formula; symmetry; theory; average electron effective mass [m0]
Ba2Cr3O10; C2/m; ML-r²SCAN; 12.4